Approximate values: calculated results with some random noise added.

When Mg on Si's site next to interstitial O in beta-Si3N4 (P63/m) (remark: Mg_Si–O_i(0) can rearrange into a lower defect; Mg_Si–O_i can rearrange into a lower defect) is treated with approximate HSE, the binding energy Eb (positive means attraction) for neutral defects is about 1.24 eV.
At the approximate HSE level, the binding energy Eb (positive means attraction) for neutral defects for the complex formed by a C interstitial defect and a substitutional Pt atom in Si (remark: Pt_Si–C_i(0) can rearrange into a lower defect; the host may rearrange around Pt_Si–C_i(0); Pt_Si–C_i can rearrange into a lower defect) is 1.85 eV.
With exchange and correlation described by approximate HSE, the binding energy Eb (positive means attraction) for neutral defects for the complex formed by Zn at the Ga position and F at the O position in monoclinic Ga2O3 is about 4.2 eV.
For a system consisting of the complex formed by a vacant O site and Si at the Hf position in ferroelectric orthorhombic HfO2, the approximate HSE binding energy Eb (positive means attraction) for neutral defects is about 0.71 eV.
The predicted binding energy Eb (positive means attraction) for neutral defects for the complex formed by a vacant Y site and Al at the Y position in cubic Y2O3 (Ia-3, No. 206) (remark: the host may rearrange around Al_Y–v_Y(0)), using approximate HSE, is 0.4 eV.
When Al on Ga's site next to C on N's site in wurtzite GaN (P63mc) is treated with approximate HSE, the binding energy Eb (positive means attraction) for neutral defects is about -0.23 eV.
